{"formula": "AlHf2Pd2Si", "sg": "P1", "xc": "ML-r2SCAN meta-GGA", "elastic stiffness C12 [GPa]": 122}
{"formula": "As3Pd4Sr", "sg": "P4/mmm", "xc": "ML-r2SCAN meta-GGA", "plasmonic figure of merit −ε′/ε″ at 633 nm": 0.16}
{"formula": "Cd5CrS6", "sg": "C2/m", "xc": "ML-r2SCAN meta-GGA", "Young's modulus [GPa]": 83}
{"formula": "AgGa2Pt9", "sg": "P4/mmm", "xc": "ML-r2SCAN meta-GGA", "light transmittance τv of a 10 nm layer [%]": 14.3}